Machine-learning estimates, not calculations

compound; theory; remark; result
cubic AlP(100)/cubic KMnF3(100) junction; estimated r2SCAN+rVV10; -; ideal work of separation (W_sep) 1.57 J/m2
cubic Ir(111)/orthorhombic LaRh(001) junction; estimated r2SCAN+rVV10; -; ideal work of separation (W_sep) 3.57 J/m2
sulvanite-type Cu3TaTe4(100)/orthorhombic PdSe2(001) junction; estimated r2SCAN+rVV10; -; ideal work of separation (W_sep) 0.61 J/m2
tetragonal SrAu2O4(112)/tetragonal BAsO4(100) junction; estimated r2SCAN+rVV10; -; ideal work of separation (W_sep) 1.24 J/m2
R-3m NaYS2(10-14) on Fm-3m Ba2MgWO6(110); estimated r2SCAN+rVV10; -; ideal work of separation (W_sep) 0.96 J/m2
Ca(001) in contact with Ta2B(101) (CuAl2 structure); estimated r2SCAN+rVV10; this method has passed no lab check, and failed one on pairs that react; separation work 2.36 J/m2
monoclinic Pd7Se2(100)/cubic TiIr3(110) junction; estimated r2SCAN+rVV10; -; ideal work of separation (W_sep) 3.8 J/m2
orthorhombic ScSi(010)/tetragonal Ir3Si(110) junction; estimated r2SCAN+rVV10; -; ideal work of separation (W_sep) 5 J/m2
WC-type MoP(10-10)/tetragonal TiAlN2(001) [rock salt (100)] junction; estimated r2SCAN+rVV10; -; ideal work of separation (W_sep) 2.42 J/m2
Pm-3m Fe4N(110) on Pna21 CdP2(100); estimated r2SCAN+rVV10; this method failed a lab check: work of separation; ideal work of separation (W_sep) 1.85 J/m2
Zn(0001) in contact with MoSi2(101) (molybdenum disilicide structure); estimated r2SCAN+rVV10; this method has passed no lab check, and failed one on pairs that react; separation work 1.91 J/m2
hexagonal ZrB2(0001)/tetragonal Ta3B2(100) junction; estimated r2SCAN+rVV10; -; ideal work of separation (W_sep) 5.47 J/m2